Machine-learning estimates, not calculations

I on the O site paired with a H_i interstitial in Si2N2O (Cmc21) was studied in ML-predicted HSE06, where its binding energy of the pair in charge state 0 equals 1.8 eV.
The +3 state of the Re interstitial in ZnSe (F-43m) (zinc-blende) was studied in surrogate r2SCAN, where its migration barrier equals 1.23 eV.
Within surrogate HSE06, the Ag_Si-Cl_C pair in 4H-SiC (P63mc) is found to have a pair binding energy at total charge 0 of 3.95 eV.
Within estimated HSE06, Ca on the Ti sublattice paired with the O monovacancy at nearest-neighbour distance in rutile TiO2 is found to have a reaction energy gain for Ca_Ti(-2) + v_O(+2) → Ca_Ti–v_O(0) of 0.37 eV.
Within estimated HSE06, the Ga_Y-Sc_Y pair in cubic Y2O3 (Ia-3) is found to have an association energy for Ga_Y(-2) + Sc_Y(0) → Ga_Y–Sc_Y(-2) of 0.16 eV.
Within estimated HSE06, I migration by the vacancy mechanism in HfSiO4 (I41/amd) (zircon-type, on O's site, paired with a vacancy of O, charge +1) is found to have a migration barrier of 4.56 eV.
Y substituting for Ga and an extra N atom between lattice sites on neighbouring sites in wurtzite GaN was studied in estimated HSE06, where its binding energy (positive if they attract) (Y_Ga(0) + N_i(+3) → Y_Ga–N_i(+3)) equals 0.23 eV.
S replacing an O atom next to Se in place of one O atom in α-quartz SiO2 was studied in ML-predicted HSE06 (remark: shallow levels aren't counted), where its thermodynamic +2/+1 level above the valence band equals 1.58 eV.
Fe on In's site next to Zr on In's site in bixbyite In2O3 (Ia-3) was studied in surrogate HSE06 (remark: shallow levels aren't counted), where its transition level for +2/+1 relative to the VBM equals 0.25 eV.
Hf(Ga) diffusing via V(Ga) [-2] in GaSb (F-43m) (zinc-blende) was studied in estimated r2SCAN, where its migration barrier equals 1.91 eV.
As substituting for N next to a Se atom occupying a N site in wurtzite AlN (P63mc) was studied in ML-predicted HSE06, where its binding energy for As_N(0) + Se_N(0) → As_N–Se_N(0) equals 0.18 eV.
Within ML-estimated HSE06, a Ti atom occupying a Ge site beside a Ti atom occupying a Ge site in quartz-type GeO2 (remark: shallow levels aren't counted) is found to have a E(+1/0) − E_VBM of 0.6 eV.
Interstitial Cr next to interstitial Cr in β-Ga2O3 (C2/m) was studied in ML-HSE06, where its binding energy (positive if they attract) (Cr_i(+2) + Cr_i(+2) → Cr_i–Cr_i(+4)) equals -0.82 eV.
The F_O-Fe_i complex in fluorite CeO2 was studied in ML-predicted HSE06, where its reaction energy gain for F_O(+1) + Fe_i(+3) → F_O–Fe_i(+4) equals -0.31 eV.
Within ML-predicted HSE06, the Mg_Sc-V_Sc complex in cubic Sc2O3 (Ia-3) (remark: shallow levels aren't counted) is found to have a thermodynamic -1/-2 level above the valence band of 1.99 eV.
Ru on the Ge sublattice adjacent to an extra Cr atom between lattice sites in SiGe, ordered as zinc blende (the real alloy is random) was studied in ML-predicted HSE06, where its binding energy with pair and constituents neutral equals 1.11 eV.
One Ni atom in an interstitial position and one O atom in an interstitial position on neighbouring sites in α-Al2O3 was studied in ML-predicted HSE06, where its binding energy (positive if they attract) (between neutral defects) equals 1.77 eV.
Al_int(-1) in rock-salt MgO was studied in estimated r2SCAN, where its hopping barrier for long-range diffusion equals 1.17 eV.
Within ML-estimated HSE06, one Fe atom in place of a host Hf atom in the first coordination shell of S substituting for O in monoclinic HfO2 is found to have a stabilization energy of the pair in Fe_Hf(-1) + S_O(0) → Fe_Hf–S_O(-1) of 0.89 eV.
Mg substituting for Si immediately neighbouring As substituting for Si in silicon was studied in surrogate HSE06, where its binding energy (positive if they attract) (As_Si(+1) + Mg_Si(-1) → As_Si–Mg_Si(0)) equals 1.16 eV.
The I_P-Ni_i pair in zinc-blende GaP (F-43m) was studied in ML-predicted HSE06, where its binding energy (positive if they attract) (Fermi level at mid-gap) equals 0.05 eV.
Be on Si's site next to a vacancy of Si in β-Si3N4 was studied in ML-predicted HSE06 (remark: shallow levels aren't counted), where its location of ε(-3/-4) above the valence band edge equals 2.69 eV.
Within ML-predicted r2SCAN, the 0 state of diffusing Zn interstitials in C (Fd-3m) (diamond-cubic) is found to have a migration barrier of 2.67 eV.
One Ag atom in place of a host Mo atom and an interstitial Fe atom on neighbouring sites in 2H-MoS2 (P63/mmc) was studied in estimated HSE06 (remark: shallow levels aren't counted), where its ε(+1/0) referenced to the valence band edge equals 0.07 eV.
A complex of Ge at a Ga site and substitutional Mn on the Ga sublattice in zinc-blende GaAs was studied in ML-predicted HSE06, where its fixed-charge binding energy for Ge_Ga(+1) + Mn_Ga(0) → Ge_Ga–Mn_Ga(+1) equals 0.08 eV.
Within ML-estimated HSE06, the Al_Zr-Te_O complex in Hf0.5Zr0.5O2 in hafnia's polar orthorhombic form, with Hf and Zr in alternate (001) planes is found to have an energy gain upon Al_Zr(-1) + Te_O(+4) → Al_Zr–Te_O(+3) of 2.94 eV.
Within ML-predicted r2SCAN, Zr in interstitial configuration in charge state +4 in garnet Y3Al5O12 is found to have a rate-limiting migration barrier of 1.65 eV.
The Sn_Al-Be_i pair in zinc-blende AlAs was studied in surrogate HSE06 (remark: shallow levels aren't counted), where its transition level above valence band (+3/+1) equals 0.6 eV.
Within estimated HSE06, beryllium replacing a zinc atom paired with strontium at a zinc site in zinc-blende ZnS is found to have a binding energy of the neutral pair of 0.3 eV.
Mo migration by the vacancy mechanism in BAs (F-43m) (zinc-blende, on B's site, paired with a vacancy of B, charge +2) was studied in ML-r2SCAN, where its rate-limiting migration barrier equals 4 eV.
A nearest-neighbor pair of a beryllium atom at an interstitial site and calcium at an aluminum site in rhombohedral LaAlO3 was studied in ML-HSE06 (remark: shallow levels aren't counted), where its +3/+2 ionization level above the VBM equals 0.16 eV.
Ta on La's site next to interstitial H in A-type La2O3 was studied in ML-predicted HSE06, where its binding energy associated with Ta_La(+1) + H_i(-1) → Ta_La–H_i(0) equals 0.56 eV.